ML-r2SCAN predicts that triclinic ZnHPO4 [P1, triclinic] has an electron polaron binding of 162 meV.